Surrogate-model predictions for real and hypothetical materials:

formula, space group, system, method, lattice thermal conductivity κL [W m-1 K-1]
GaSbSe4, "P3121, No. 152", at 300 K, ML-r²SCAN, 1.3